Calculated results with some random noise added

| formula | space group | system | method | remark | result |
|---|---|---|---|---|---|
| rutile SnO2 | - | vacancy on the tin site beside a vacancy on the oxygen site | approximate HSE06 | v_O–v_Sn can rearrange into a lower defect | (-1/-2) level measured from the valence band maximum 1.65 eV |
| LaAlO3 | R-3c | Cl migration by the vacancy mechanism, rhombohedral, on O's site, paired with a vacancy of O, charge +1 | approximate r2SCAN | The final single points moved r2SCAN's barrier by +0.20 eV, so it depends on the k-points, or on which electronic state a run finds | rate-limiting migration barrier (at least along [1 1 0]) 3.51 eV |
| monoclinic HfO2 | P21/c | C_O-F_O complex | approximate HSE06 | - | ε(+2/-1) referenced to the valence band edge 3.08 eV |
| HfZrO4 | Pc | Si on Hf's site next to a vacancy of Zr, an ordered alloy | approximate HSE06 | Si_Hf–v_Zr(0) can rearrange into a lower defect; the host may rearrange around Si_Hf–v_Zr(0); Si_Hf–v_Zr can rearrange into a lower defect; v_Zr(0) can rearrange into a lower defect; the host may rearrange around v_Zr(0); v_Zr can rearrange into a lower defect | binding energy when E_F lies at the host's own trapped hole's level -0.12 eV |
| wurtzite AlN | - | C_N-Zn_Al pair | approximate HSE06 | - | energy lowering upon pairing, C_N(0) + Zn_Al(-1) → C_N–Zn_Al(-1) 0.5 eV |
| alpha-Al2O3 | - | lanthanum in place of one aluminum atom paired with a Si_Al substitution | approximate HSE06 | - | pair binding energy for a Fermi level at mid-gap -0.03 eV |
| 2H-WS2 | P63/mmc | Re in place of one W atom beside substitutional O on the S sublattice | approximate HSE06 | at or just beyond a band edge in HSE06 | ε(0/-1) above the valence band maximum 1.66 eV |
| α-quartz SiO2 | - | nearest-neighbour configuration of F at a site normally held by O and an empty Si lattice site | approximate HSE06 | v_Si(-3) may not be converged | pair binding energy (F_O(+1) + v_Si(-3) → F_O–v_Si(-2)) 5.73 eV |
| m-ZrO2 | - | complex of the Ta_Zr substitutional defect and one Ga atom in place of a host Zr atom at nearest-neighbour separation | approximate HSE06 | some electrons of Ga_Zr–Ta_Zr(-3) may be the host's own | transition level for -1/-3 relative to the VBM 5.05 eV |
| quartz-type GeO2 | - | nearest-neighbor pair of Si in place of one Ge atom and Al substituting for Ge | approximate HSE06 | - | transition level above valence band (0/-1) 1.06 eV |
| germanium | - | nearest-neighbor pair of a V_Ge vacancy and N in place of one Ge atom | approximate HSE06 | - | reaction energy gain for N_Ge(+1) + v_Ge(-1) → N_Ge–v_Ge(0) 1.77 eV |
| cubic Y2O3 | Ia-3 | Cl atom occupying an O site | approximate HSE06 | - | transition level above valence band (0/-1) 5.43 eV |
| CuAu-I ordered InGaAs2 | P-4m2 | S on As's site next to a vacancy of As, an ordered alloy | approximate HSE06 | - | fixed-charge binding energy (q = 0) 0.17 eV |
| bixbyite In2O3 | Ia-3 | Hf at an In site next to a W atom occupying an In site | approximate HSE06 | Hf_In–W_In(+4) may not be converged | +4/+3 thermodynamic level (from VBM) 2.14 eV |
| TaC | Fm-3m | vanadium migration by the vacancy mechanism, rock-salt, on Ta's site, paired with a vacancy of Ta | approximate DFT (r2SCAN) | The lowest form has the vacancy as far from the guest as the definition allows, so they may repel, and be kept together only by the definition | 3D migration barrier 5.78 eV |
| Ga2O3 | - | +1 state of Cl in interstitial configuration, β-phase | approximate HSE06 | - | migration barrier (along [0 1 0]) 0.32 eV |
| orthorhombic YF3 | - | Hf in interstitial configuration [+2] | approximate r2SCAN | At the highest saddle the closed shell isn't the lowest electronic state | diffusion barrier (along [0 1 0]) 1.29 eV |
| ZnTe | F-43m | nearest-neighbour configuration of N substituting for Te and substitutional N on the Te site | approximate HSE06 | - | defect-pair binding energy for N_Te(-1) + N_Te(-1) → N_Te–N_Te(-2) -0.91 eV |
| WSe2 | P63/mmc | Ti migration by the interstitial mechanism, bulk 2H, charge +1, unpaired electrons: 3 | approximate HSE06 | - | diffusion barrier (within the (0 0 1) plane) 0.3 eV |
| C | Fd-3m | nearest-neighbour configuration of Al on the C sublattice and As occupying one C site | approximate HSE06 | - | fixed-charge binding energy for Al_C(0) + As_C(+1) → Al_C–As_C(+1) -0.6 eV |
| 4H-SiC | P63mc | B_C substitutional defect with the B-on-C substitution as its nearest neighbour | approximate HSE06 | - | binding energy (positive if they attract) (B_C(-1) + B_C(0) → B_C–B_C(-1)) 0.25 eV |
| bulk 2H-MoS2 | - | nearest-neighbor pair of a H interstitial and O on the S site | approximate HSE06 | - | ε(+1/0) above the valence band maximum 1.02 eV |
| silicon | - | missing silicon atom beside sulfur at a silicon site | approximate HSE06 | - | energy of the +1/0 transition above the valence band top 0.77 eV |
| zircon-type ZrSiO4 | - | Al atom occupying a Si site next to an Al atom occupying a Si site | approximate HSE06 | - | association energy for Al_Si(-1) + Al_Si(-1) → Al_Si–Al_Si(-2) -0.41 eV |